Estimated by a model fitted to DFT

Compound & Theory & Remark & Work of separation [J/m²] \\
\hline
LaCuO3(01-12) on a CdCN2(11-20) substrate & surrogate r2SCAN+rVV10 & this method failed a lab check: work of separation & 1.17 \\
P3121 IrGe4(10-10) on Fm-3m YSe(100) & surrogate r2SCAN+rVV10 & - & 1.52 \\
TaRu(111) on a δ-NbN(100) substrate & surrogate r2SCAN+rVV10 & - & 3.18 \\
Pm-3m TbMg(100) on Fm-3m MgO(100) & surrogate r2SCAN+rVV10 & this method failed a lab check: work of separation & 1.02 \\
Hf3AlN(001) on a Mg(0001) substrate & surrogate r2SCAN+rVV10 & - & 2.3 \\
Ni3Sn4(100) on a B6As(01-12) substrate & surrogate r2SCAN+rVV10 & this method failed a lab check: work of separation & 2.69 \\
NbAs(101) on a Th(111) substrate & surrogate r2SCAN+rVV10 & - & 3.13 \\
PrHg(111) on a Pa(101) substrate & surrogate r2SCAN+rVV10 & - & 2.43 \\
P-6m2 MoC(11-20) on P-31c Ti6O(10-10) & surrogate r2SCAN+rVV10 & - & 5.37 \\
tetragonal BaTiO3(100) on a Ba2ZrS4(001) substrate & surrogate r2SCAN+rVV10 & - & 0.7 \\
V2Se9(110) on a TlBr(110) substrate & surrogate r2SCAN+rVV10 & - & 0.24 \\
NiSi(001) on a Pd2Si(10-10) substrate & surrogate r2SCAN+rVV10 & - & 3.11 \\
Ho(10-10) on a NaErS2(0001) substrate & surrogate r2SCAN+rVV10 & this method failed a lab check: work of separation & 1.26 \\
Pb(100) on a Lu(0001) substrate & surrogate r2SCAN+rVV10 & - & 2.13 \\
CuAlS2(110) on a Gd3GaO6(110) substrate & surrogate r2SCAN+rVV10 & - & 1.44 \\
Ni2B(101) on a CoB(001) substrate & surrogate r2SCAN+rVV10 & - & 4.56 \\
Pnma PtSi(011) on P4/mmm FePd(101) & surrogate r2SCAN+rVV10 & - & 2.94 \\
Ta2Se(001) on a SiO2(110) (I-42d) substrate & surrogate r2SCAN+rVV10 & this method failed a lab check: work of separation & 0.64 \\
Li(110) on a ferroelectric orthorhombic HfO2(110) substrate & surrogate r2SCAN+rVV10 & this method failed a lab check: work of separation & 1.66 \\
AlB2-type YSi2(10-11) on a BaCO3(001) substrate & surrogate r2SCAN+rVV10 & this method failed a lab check: work of separation & 0.47 \\
P42/mbc SeO2(100) on R-3m B(10-11) & surrogate r2SCAN+rVV10 & - & 1.55 \\
AlP(110) on a K2SnCl6(110) substrate & surrogate r2SCAN+rVV10 & - & 0.36 \\
VIr3(111) on a V8N(100) substrate & surrogate r2SCAN+rVV10 & - & 5.99 \\
tetragonal HfO2(001) on a Cu2ZnGeS4(001) substrate & surrogate r2SCAN+rVV10 & - & 0.94 \\
Bi2OS2(001) on a ZrSe2(0001) substrate & surrogate r2SCAN+rVV10 & - & 0.31 \\
YGa2(11-20) on a RuAl2(001) substrate & surrogate r2SCAN+rVV10 & this method failed a lab check: work of separation & 2.67 \\
Au(110) on a Nb5Se4(110) substrate & surrogate r2SCAN+rVV10 & - & 1.41 \\
Fm-3m Ag(110) on Imm2 Cu2GeTe3(010) & surrogate r2SCAN+rVV10 & - & 1 \\
FePd(101) on a hexagonal BN(0001) substrate & surrogate r2SCAN+rVV10 & this method failed a lab check: work of separation & 0.4 \\
Li(110) bonded to YPO4(100) & surrogate r2SCAN+rVV10 & this method failed a lab check: a work of adhesion's change between two substrates & 1.07 \\
Re(10-10) on an orthorhombic BaTiO3(010) substrate & surrogate r2SCAN+rVV10 & this method failed a lab check: work of separation & 1.52 \\
Im-3m Mo(110) on I4/mcm V5Si3(110) & surrogate r2SCAN+rVV10 & - & 5.02 \\